{"formula": "cubic Rb2KInF6", "xc": "ML-r2SCAN", "hole mass [m_e]": 6.3}
{"formula": "junction between InGaAs (In fraction 0.25) and AlAsP (P fraction 0.9375), (110) orientation, at the in-plane lattice constant of AlAs0.4375P0.5625", "xc": "ML-HSE06 with spin–orbit coupling", "remark": "this method failed a lab check", "hole barrier from the first layer into the second [eV]": 1.26}
{"formula": "a-NiNbTa (atomic ratio Ni:Nb:Ta = 69:21:10)", "xc": "ML-r2SCAN", "remark": "a learned potential made the glass", "formation energy [eV/atom]": -0.12}
{"formula": "Sb", "sg": "I41/amd", "case": "dilute Zn solute", "xc": "ML-r2SCAN", "heat of solution from its element [eV]": 0.21}
{"formula": "YTh3(001) surface", "sg": "C2/m, monoclinic", "xc": "ML-RPBE", "adsorption energy of O by RPBE [eV]": -2.76}
{"formula": "Rb2VF7", "sg": "C2/c, monoclinic", "xc": "ML-HSE06", "predicted band gap [eV]": 4.02}
{"formula": "AlBi2Te2Ir", "sg": "I41/a, tetragonal", "xc": "ML-r2SCAN+rVV10", "formation energy [eV/atom]": -0.25}
{"formula": "non-crystalline GaGeAsS (atomic ratio Ga:Ge:As:S = 9:8:22:61)", "xc": "ML-r2SCAN+D3", "remark": "a learned potential made the glass", "formation energy [eV/atom]": -0.24}
{"formula": "Pb2O3", "sg": "P-1, triclinic", "xc": "ML-r2SCAN+U", "bulk modulus [GPa]": 65}
{"formula": "non-crystalline GeSiTeSe (atomic ratio Ge:Si:Te:Se = 29:13:35:23)", "xc": "ML-HSE06", "remark": "a learned potential made the glass", "predicted gap without tail states [eV]": 1.63}
{"formula": "cubic Cu3VS4(110) with an orthorhombic V3B4(001) overlayer", "xc": "ML-r2SCAN+rVV10 with HSE06 band edges", "remark": "this method failed a lab check", "electron barrier [eV]": 0.64}
{"formula": "NdOSi", "sg": "Cmce, orthorhombic", "xc": "ML-r2SCAN+D4", "bulk modulus [GPa]": 101}
{"formula": "ThPt3Be2", "sg": "P6/mmm", "case": "neutral Th vacancy, Th-rich", "xc": "ML-r2SCAN", "formation energy [eV]": 3.51}
{"formula": "As4O7S(01-1) surface", "sg": "P-1, triclinic", "xc": "ML-r2SCAN+rVV10", "ionization potential [eV]": 6.45}
{"formula": "La10Co3Cu9Ni3Rh4", "sg": "R3m", "xc": "ML-r2SCAN", "resistivity at 300 K [μΩ cm]": 104}
{"formula": "ordered Sn0.5Ge0.5Se(100) surface", "sg": "Pmc21, orthorhombic", "xc": "ML-r2SCAN+rVV10", "ionization potential [eV]": 4.86}
{"formula": "ScVLaO4", "sg": "Imma, orthorhombic", "xc": "ML-HSE06", "predicted band gap [eV]": 2.34}
{"formula": "Mg3Sn/SiO2 stack", "xc": "ML-r2SCAN", "remark": "a learned potential made the glass; this method failed a lab check", "effective work function [eV]": 3.45}
{"formula": "crystalline NbTiC2/HfSiO4 stack, interfacial oxygen 7 nm⁻²", "xc": "ML-r2SCAN", "remark": "a learned potential made the glass; this method failed a lab check", "effective work function [eV]": 4.22}
{"formula": "As(01-12)/ML phosphorene contact", "xc": "ML-r2SCAN+rVV10", "unrelaxed work of separation [J/m²]": 0.39}
{"formula": "zircon-type HfSiO4(100)/orthorhombic LaYO3(110)", "xc": "ML-r2SCAN+rVV10 with HSE06 band edges", "valence offset (film less substrate) [eV]": -1.28}
{"formula": "CuCdF6", "sg": "R-3, rhombohedral", "case": "300 K", "xc": "ML-r2SCAN", "isotopically pure lattice thermal conductivity [W/(m K)]": 3.4}
{"formula": "LuSi(110) surface", "sg": "Pm-3m, cubic", "xc": "an ML model of the study of adsorption in HSE06 (starting from r2SCAN's structures)", "adsorption energy of H2O by HSE06 [eV]": -0.78}
{"formula": "non-crystalline Si15.7Ta11.6Ti4.1O68.6", "xc": "ML-HSE06", "remark": "a learned potential made the glass", "predicted gap with tail states [eV]": 4.81}
{"formula": "junction between In0.3125Ga0.6875As0.3125Sb0.6875 and Al0.5625Ga0.4375As0.125Sb0.875, (001) orientation, at the in-plane lattice constant of In0.125Al0.875Sb", "xc": "ML-HSE06 with spin–orbit coupling", "remark": "this method failed a lab check", "hole barrier from the first layer into the second [eV]": 0.18}
{"formula": "crystalline MoNiN2 on amorphous ZrO2 with 7 O/nm² between them", "xc": "ML-r2SCAN", "remark": "a learned potential made the glass", "unrelaxed work of separation [J/m²]": 3.29}
{"formula": "largely disordered Au3Ba/ZrO2 stack, interfacial oxygen 7 nm⁻²", "xc": "ML-r2SCAN", "remark": "a learned potential made the glass", "unrelaxed work of separation [J/m²]": 2.78}
{"formula": "La4InO2(111) surface", "sg": "Cmcm, orthorhombic", "xc": "ML-r2SCAN", "surface energy [J/m2]": 0.85}
{"formula": "Sr2TiSn3Se5S2", "sg": "P21/c, monoclinic", "xc": "ML-r2SCAN+rVV10", "electron effective mass [m_e]": 2.40}
{"formula": "Mo6O13", "sg": "R-3m, rhombohedral", "xc": "ML-r2SCAN+U", "formation energy [eV/atom]": -1.95}
{"formula": "Ni3O4", "sg": "P21/c, monoclinic", "case": "neutral vacant Ni site, Ni-rich growth conditions", "xc": "ML-r2SCAN+rVV10", "formation energy [eV]": 3.97}
{"formula": "Co3Ni4", "sg": "Immm", "xc": "ML-r2SCAN", "bulk modulus [GPa]": 220}